Machine-learning estimates, not calculations

| crystal | symmetry | system | theory | remark | ε(2−/−) − Ev [eV] |
|---|---|---|---|---|---|
| 2H-MoS2 | P63/mmc | C on S's site next to Ga on Mo's site | ML-estimated HSE06 | shallow levels aren't counted | 0.67 |